{"compound": "amorphous Si0.34Y0.33Al0.33O0.77N0.6", "method": "ML-r²SCAN+rVV10", "remark": "a learned potential made the glass", "⟨CN_cation⟩": 4.81}
{"compound": "amorphous In51Sn36Ag13 oxide", "method": "ML-r²SCAN+rVV10", "remark": "a learned potential made the glass", "⟨CN_cation⟩": 5.66}
{"compound": "amorphous Ge41Ga33Sn26 oxide", "method": "ML-r²SCAN+rVV10", "remark": "a learned potential made the glass", "⟨CN_cation⟩": 4.87}
{"compound": "amorphous B0.51Si0.42Al0.07O1.16N0.37", "method": "ML-r²SCAN+rVV10", "remark": "a learned potential made the glass", "⟨CN_cation⟩": 3.46}
{"compound": "amorphous Ga2O3-SnO2-ZnO (molar ratio 29:47.7:23.2)", "method": "ML-r²SCAN+rVV10", "remark": "a learned potential made the glass", "⟨CN_cation⟩": 5.07}
{"compound": "amorphous Ta2O5-SiO2-HfO2 (molar ratio 34.2:51:14.8)", "method": "ML-r²SCAN+rVV10", "remark": "a learned potential made the glass", "⟨CN_cation⟩": 4.94}
{"compound": "amorphous Al2O3-SiO2-ZrO2 (molar ratio 38.9:43.1:18.1)", "method": "ML-r²SCAN+rVV10", "remark": "a learned potential made the glass", "⟨CN_cation⟩": 4.57}
{"compound": "amorphous In2O3-HfO2-GeO2-Ga2O3 (molar ratio 41.3:30.4:24.6:3.6)", "method": "ML-r²SCAN+rVV10", "remark": "a learned potential made the glass", "⟨CN_cation⟩": 5.55}
{"compound": "amorphous In2O3-Al2O3-ZnO (molar ratio 40:20:40)", "method": "ML-r²SCAN+rVV10", "remark": "a learned potential made the glass", "⟨CN_cation⟩": 4.95}
{"compound": "amorphous Sn82Al13Ge5 oxide", "method": "ML-r²SCAN+rVV10", "remark": "a learned potential made the glass", "⟨CN_cation⟩": 5.72}
{"compound": "amorphous Al2O3-PbO (molar ratio 36.1:63.9)", "method": "ML-r²SCAN+rVV10", "remark": "a learned potential made the glass", "⟨CN_cation⟩": 4.37}
{"compound": "amorphous Hf0.51Al0.49O0.93N0.55", "method": "ML-r²SCAN+rVV10", "remark": "a learned potential made the glass", "⟨CN_cation⟩": 5.14}